Neural-network predictions for real and hypothetical materials (not first-principles results):

[ML-r2SCAN+rVV10 with HSE06 band edges] Pm-3m LaAlO3(110) on C2/c Ta2O5(110): valence band offset of the film with respect to the substrate = 0.23 eV
[ML-r²SCAN] Ca₃HfO₅ in P1̄, (100) facet: ionisation energy = 4.51 eV
[ML-r2SCANh] Ba₉La₁₆O₃₆Sr₃ in R32 (remark: without LO-TO splitting): ω_max(Γ) = 574 cm-1
[ML-r²SCAN] TiIr/ZnSe(110) Schottky contact: interface energy per unit area = 0.62 J/m2
[ML-r2SCAN+rVV10] tin germanium indium oxide glass (Ge/(Sn+Ge+In) = 0.38, In/(Sn+Ge+In) = 0.14) (remark: a learned potential made the glass): formation energy = -1.72 eV atom⁻¹
[ML-r²SCAN] O₅UW in P222₁: predicted band gap = 0.00 eV
[an ML model of a dielectric-dependent hybrid + SOC] KTaO₃/SrSnO₃ (substrate: Ba₀.₅Sr₀.₅TiO₃(001)) (remark: this method failed a lab check): conduction band offset of the second layer with respect to the first layer = 0.35 eV
[ML-r2SCAN+rVV10] PdCoO₂(011̄1) (delafossite structure)–Cu(111) interface (remark: this method failed a lab check): work of separation = 2.23 J/m2